ML estimates for materials that may not exist (not simulated directly)

crystal & space group & theory & A_U \\
\hline
BaErNi2 & Cm & ML-r2SCAN meta-GGA & 2.04 \\
orthorhombic As3 Ba1 Ga1 Mn3 & Pnma & ML-r2SCAN+rVV10 & 0.32 \\
monoclinic Ni1 Pd2 Rh1 & Cm & ML-r2SCAN meta-GGA & 0.69 \\
triclinic Cr1 Mn1 O14 P4 Zn1 & P1 & ML-r2SCAN+U & 1.52 \\
tetragonal Cu2 Ga5 Mo1 Si1 Sr1 & P4 & ML-r2SCAN meta-GGA & 0.35 \\
monoclinic Ni8 Pt2 Rh1 & C2/m & ML-r2SCAN meta-GGA & 0.64 \\
orthorhombic Sc4 Se3 Zn1 & Cmmm & ML-r2SCAN meta-GGA & 0.89 \\
cubic Fe4 Mg3 Ni2 Ru6 & Fd3̄m & ML-r2SCAN meta-GGA & 0.32 \\
rhombohedral Be1 Pd1 Sr2 & R3m & ML-r2SCAN+rVV10 & 1.88 \\
tetragonal Al1 Au1 Pd2 & P4/mmm & ML-r2SCAN meta-GGA & 0.84 \\
monoclinic Co3 Y1 Zr3 & C2/m & ML-r2SCAN+rVV10 & 0.75 \\
orthorhombic Nb16 O23 Sr3 & Cmmm & ML-r2SCAN meta-GGA & 0.38 \\
triclinic In14 K2 Ni3 & P1̄ & ML-r2SCAN meta-GGA & 0.64 \\
rhombohedral Lu5 S4 & R3̄m & ML-r2SCAN meta-GGA & 1.29 \\
Cu2CdSiV4 & I-42m & ML-r2SCAN meta-GGA & 1.22 \\
tetragonal As5 Sb1 Sn4 & I4/mmm & ML-r2SCAN meta-GGA & 0.97 \\